{"formula": "GdHCl2", "sg": "Cm", "xc": "ML-r2SCAN+rVV10", "energy of formation [eV per atom]": -2.07}
{"formula": "La2MnGaPd11", "sg": "I2_12_12_1", "xc": "ML-r2SCAN", "bulk modulus [GPa]": 134}
{"formula": "Hf3TiO8", "sg": "P2_1", "xc": "ML-r2SCAN", "mean electron mass [electron masses]": 10.1}
{"formula": "PbTiO4", "sg": "P2/c", "case": "Pb vacancy defect", "xc": "ML-r2SCAN with HSE06 band edges", "remark": "further charges may be stable", "transition level above valence band (0/-1) [eV]": 1.66}
{"formula": "Sr2TiVO6", "sg": "P63mc", "case": "(10-10) surface", "xc": "ML-r2SCAN", "ionization potential [eV]": 3.37}
{"formula": "Ir", "sg": "Fm-3m", "case": "dilute As solute", "xc": "ML-r2SCAN", "heat of solution from its element [eV]": 1.61}
{"formula": "YB3O6", "sg": "P21/c", "case": "temperature: 300", "xc": "ML-r2SCAN", "mean lattice thermal conductivity with one isotope of each element at 300 K by the Boltzmann equation in r2SCAN [W/(m K)]": 6.5}
{"formula": "melt-quenched amorphous Se85Si9Te6", "xc": "ML-r2SCAN+D3", "remark": "a learned potential made the glass", "estimated gap without tail states [eV]": 1.59}
{"formula": "Cs2LiPbBr5", "sg": "Cmc2_1", "xc": "ML-r2SCAN+rVV10", "hole mass [m_e]": 1.92}
{"formula": "Ge-doped W at 900 K", "xc": "ML-r2SCAN", "free energy of segregation to grain boundaries [eV]": -1.47}
{"formula": "Sc2CuS", "sg": "Cmcm", "case": "(101) surface", "xc": "ML-r2SCAN", "work function [eV]": 3.35}
{"formula": "Co4NiIr5", "sg": "P2/m", "xc": "ML-r2SCAN", "resistivity at 300 K [μΩ cm]": 15.7}
{"formula": "RbLuZnF6", "sg": "Pnma", "xc": "ML-PBE0", "estimated band gap [eV]": 8.14}
{"formula": "Ba3Al4O9", "sg": "P-31c", "xc": "ML-r2SCAN", "energy of formation [eV per atom]": -3.22}
{"formula": "1L WS2/ZrSiS", "xc": "ML-r2SCAN+rVV10", "unrelaxed work of separation [J/m²]": 0.30}
{"formula": "1L PtSe2/VN(100)", "xc": "ML-r2SCAN+rVV10 with HSE06 band edges", "remark": "this method failed a lab check", "electron barrier [eV]": 0.52}
{"formula": "a-Ta89P11", "xc": "ML-r2SCAN with HSE06's shift", "remark": "a learned potential made the glass; this method failed a lab check", "estimated Tauc gap [eV]": 2.93}
{"formula": "Ca36N11HTe18", "sg": "C2", "xc": "ML-HSE06", "estimated band gap [eV]": 1.48}
{"formula": "BeMg3Se4", "sg": "P-43m", "case": "Se on the Be site", "xc": "ML-HSE06", "remark": "further charges may be stable", "transition level above valence band (+1/0) [eV]": 0.89}
{"formula": "Co3Re/a-HfO2 gate stack", "xc": "ML-r2SCAN", "remark": "a learned potential made the glass; this method failed a lab check", "effective work function [eV]": 4.26}
{"formula": "Rh2Tc2H3", "sg": "F-43m", "case": "(100) surface", "xc": "ML-r2SCAN", "work function [eV]": 4.77}
{"formula": "La2Si2O7 (lanthanum pyrosilicate)", "sg": "P-1", "case": "Ge replacing O, under the most favorable growth conditions for the defect", "xc": "ML-r2SCAN with HSE06 band edges", "remark": "further charges may be stable", "formation energy with Fermi level in mid gap [eV]": 3.16}
{"formula": "Ba3ScIr2O9", "sg": "P-3m1", "xc": "ML-r2SCAN", "estimated band gap [eV]": 0.00}
{"formula": "BiYO3/Ba0.5Sr0.5Hf0.75Sn0.25O3 heterostructure, pseudomorphic on NdScO3(001)", "xc": "an ML model of a dielectric-dependent hybrid + spin-orbit coupling", "remark": "this method failed a lab check", "electron barrier from the first layer into the second [eV]": 1.24}
{"formula": "LiTa3O8(110) [C2/c]/RbLuS2(10-14) [R-3m] heterojunction, lattice match 3", "xc": "ML-r2SCAN+rVV10 with HSE06 band edges", "valence offset (film less substrate) [eV]": -3.30}
{"formula": "Ca4SnI4", "sg": "C2/m", "xc": "ML-r2SCAN+rVV10", "shear modulus [GPa]": 12.6}
{"formula": "CdSe(000-1) contacted by Mg2Er", "xc": "ML-r2SCAN", "interface energy [J/m²]": -1.65}
{"formula": "Pt2Zn(100)", "sg": "Fm-3m", "xc": "ML-r2SCAN", "work function [eV]": 4.89}
{"formula": "Na2UF8(411)", "sg": "I4/mmm", "case": "from the bulk band edges", "xc": "ML-HSE06", "ionization potential [eV]": 10.67}
{"formula": "Sc2Hf2O7", "sg": "C2/m", "xc": "ML-HSE06", "static permittivity": 11.6}
{"formula": "Sc6TiSn6Pt3Se5", "sg": "R-3m", "xc": "ML-r2SCAN", "remark": "without LO-TO splitting", "top optical phonon [cm⁻¹]": 270}
{"formula": "Ba2InNbO6", "sg": "P63/mmc", "xc": "ML-HSE06", "estimated band gap [eV]": 4.81}